According to ML-r2SCAN+rVV10, melt-quenched amorphous Hf–Ta–O (15.7 at.% Hf, 15.1 at.% Ta and 69.2 at.% O) (remark: a learned potential made the glass) has an energy of formation from the elements of -3.4 eV per atom.

According to ML-DFT-r2SCAN, a-TiAuHf (atomic ratio Ti:Au:Hf = 51:29:20) (remark: a learned potential made the glass) has an energy of formation from the elements of -0.2 eV per atom.

At the ML-r2SCAN+rVV10 level, melt-quenched amorphous Ti–Ta–Ge–Zr–O (22.3 at.% Ti, 6.1 at.% Ta, 1.9 at.% Ge, 1.9 at.% Zr and 67.7 at.% O) (remark: a learned potential made the glass) shows an energy of formation from the elements of -3.2 eV per atom.

According to ML-DFT-r2SCAN, a-TaNiPt (atomic ratio Ta:Ni:Pt = 69:24:7) (remark: a learned potential made the glass) has an energy of formation from the elements of -0.1 eV per atom.

According to ML-r2SCAN+rVV10, melt-quenched amorphous Y–Si–O (25.6 at.% Y, 12 at.% Si and 62.4 at.% O) (remark: a learned potential made the glass) has an energy of formation from the elements of -3.6 eV per atom.

At the ML-r2SCAN+rVV10 level, a-TaAl (atomic ratio Ta:Al = 62:38, 3.013 g/cm3) (remark: a learned potential made the glass) shows an energy of formation from the elements of 0.2 eV per atom.

According to ML-r2SCAN+rVV10, amorphous Sb75Ge9Se16 (remark: a learned potential made the glass) has an energy of formation from the elements of 0.1 eV per atom.

At the ML-r2SCAN+rVV10 level, melt-quenched amorphous GaTeSe (atomic ratio Ga:Te:Se = 11:38:51) (remark: a learned potential made the glass) shows an energy of formation from the elements of -0.1 eV per atom.

According to ML-r2SCAN+rVV10, melt-quenched amorphous Y–Ga–W–O (32 at.% Y, 4.2 at.% Ga, 2.3 at.% W and 61.4 at.% O) (remark: a learned potential made the glass) has an energy of formation from the elements of -3.5 eV per atom.

According to ML-r2SCAN+rVV10, amorphous Zn60Ta40 oxide (remark: a learned potential made the glass) has an energy of formation from the elements of -2.4 eV per atom.

According to ML-r2SCAN+rVV10, melt-quenched amorphous Si–B–Al–O–N (19.9 at.% Si, 14.8 at.% B, 4.3 at.% Al, 45.7 at.% O and 15.2 at.% N) (remark: a learned potential made the glass) has an energy of formation from the elements of -2.3 eV per atom.

At the ML-r2SCAN+rVV10 level, melt-quenched amorphous La–Zr–Ga–Hf–O (21 at.% La, 8.4 at.% Zr, 7.6 at.% Ga, 1.1 at.% Hf and 61.9 at.% O) (remark: a learned potential made the glass) shows an energy of formation from the elements of -3.4 eV per atom.